Approximate values from a learned model (not simulated directly)

At the ML-r²SCAN level, La4GeSb5 in I4/m shows a formation energy of -1.11 eV/atom.
At the ML-r²SCAN level, Ba dissolved in Co (hcp) at 850 K shows a free energy of solute segregation to grain boundaries of -2.03 eV.